Surrogate-model predictions for real and hypothetical materials (not simulated directly)

Within ML-DFT (r2SCAN), Ag2Ni2In3Mg2 (I4/mmm) is found to have a resistivity–mean free path product (ρλ) of 11.9 ×10⁻¹⁶ Ω m².

Within ML-DFT (r2SCAN), Ca2Rh8Si (C2/m) is found to have an elastic stiffness C66 of 64.9 GPa.

CrMn2P3O12 (C2/c) was studied in ML-r2SCAN+U, where its E(next same-spin CB) − E(lowest CB) equals 0.13 eV.

hexagonal CrSi2 (10-10) on an orthorhombic Ba2PdF6 (100) substrate was studied in ML-r2SCAN+rVV10, where its shortest nearest-neighbour distance across the interface equals 1.76 angstrom.

Within ML-DFT (r2SCAN), BaIn3Ag2Ge5Au15 (I4/mmm) is found to have a cohesion energy of 3.42 eV atom⁻¹.

Cu2MnPtO6 (R3) was studied in ML-DFT (r2SCAN), where its zero-point vibrational energy equals 68.0 meV per atom.

Within ML-r2SCAN+rVV10 with HSE06 band edges, β-TeO3 (01-12) with a cubic Li2S (111) overlayer is found to have a barrier height for electrons going from TeO3 to Li2S of 3.31 eV.

AgSiF5 (R32) was studied in ML-DFT (r2SCAN), where its dE_g/dP equals -1 meV/GPa.